Approximate values: calculated results with some random noise added.

For a system consisting of Sb in Al at 400 K, the approximate r2SCAN free energy of segregation to grain boundaries is about -0.85 eV.
[approximate r2SCAN] The free energy of segregation to grain boundaries for Hf in Ta at 800 K is -0.6 eV.
The approximate r2SCAN prediction for the free energy of segregation to grain boundaries of Au with Ta in solid solution (700 K) is about -0.3 eV.
The approximate r2SCAN prediction for the free energy of segregation to grain boundaries of the Zr impurity in HCP Co at T = 400 K is -0.44 eV.
Approximate r2SCAN puts the free energy of segregation to grain boundaries for Au with Ga in solid solution (650 K) at -0.22 eV.
The approximate r2SCAN result for the free energy of segregation to grain boundaries of Pt with S in solid solution (850 K) is about -1.00 eV.
Property: free energy of segregation to grain boundaries; system: Mo with Ti in solid solution (550 K); approximate r2SCAN value: 0.11 eV.
If you need the free energy of segregation to grain boundaries for Pd with O in solid solution (750 K), approximate r2SCAN gives -0.47 eV.
Checked the approximate r2SCAN free energy of segregation to grain boundaries for Al with Na in solid solution (400 K) and got about -0.76 eV.
With exchange and correlation described by approximate r2SCAN, the free energy of segregation to grain boundaries for Cu with Li in solid solution (800 K) is -0.07 eV.
Approximate r2SCAN | Br in Pt at 500 K | free energy of segregation to grain boundaries | -1.19 eV
Within approximate r2SCAN, the free energy of segregation to grain boundaries for Bi in Ag at 500 K comes to -0.38 eV.
For the free energy of segregation to grain boundaries for Br in Ag at 650 K, the approximate r2SCAN value is -0.42 eV.
For Ru with Au in solid solution (900 K), approximate r2SCAN gives the free energy of segregation to grain boundaries as about -0.74 eV.
For a system consisting of Sc in Ir at 750 K, the approximate r2SCAN free energy of segregation to grain boundaries is about -0.45 eV.
System: Ru in W at 700 K; functional: approximate r2SCAN; free energy of segregation to grain boundaries: about -1.49 eV.
In the case of Pt in Ir at 450 K, the free energy of segregation to grain boundaries from approximate r2SCAN is -0.33 eV.
